{"compound": "Cs3HTe2", "space_group": "P21/c, #14", "method": "ML-r²SCAN+rVV10", "electron effective mass m* [m₀]": 0.46}
{"compound": "ordered Y3SbTe0.5S1.5", "space_group": "C2/m, #12", "method": "ML-HSE", "estimated bandgap [eV]": 0.00}
{"compound": "Y3Cr4Co2N9", "space_group": "Cmmm", "system": "(100) surface", "method": "ML-r²SCAN", "surface energy [J/m^2]": 1.75}
{"compound": "amorphous Pb–Sr–Ge–O (28.8 at.% Pb, 12.7 at.% Sr, 5.7 at.% Ge and 52.8 at.% O)", "method": "ML-r²SCAN+rVV10", "remark": "a learned potential made the glass", "energy of formation ΔEf [eV atom⁻¹]": -1.79}